1. BaAlCoCu₉Si₂ [I-4m2]: ML-DFT-r2SCAN elastic constant C44 51 GPa
2. Mg₅TeO₄ [C2/m]: ML-DFT-r2SCAN elastic constant C44 73 GPa
3. SrTi₂F₈ [I422]: ML-DFT-r2SCAN elastic constant C44 17 GPa
4. Al₃FeO₇ [Pm]: ML-r²SCAN+U and HSE06 elastic constant C44 109 GPa
5. Ta₈B₁₁ [Cmcm]: ML-DFT-r2SCAN elastic constant C44 243 GPa
6. NaC [Immm]: ML-DFT-r2SCAN elastic constant C44 12 GPa
7. PdPt₃Ru [Cmcm]: ML-DFT-r2SCAN elastic constant C44 87 GPa
8. Sr₄Fe₉O₁₇ [P1]: ML-r²SCAN+U elastic constant C44 44 GPa
9. HfInGa₂W₂Au₆ [I4/mmm]: ML-DFT-r2SCAN elastic constant C44 41 GPa
10. Sr₉MgAl₄Ga₂Si₂ [Cmmm]: ML-DFT-r2SCAN elastic constant C44 25 GPa
11. HfCuC [C2/m]: ML-DFT-r2SCAN elastic constant C44 85 GPa
12. Zr₅Cr₂Fe₃Te₅ [I4/mmm]: ML-r²SCAN+rVV10 elastic constant C44 27 GPa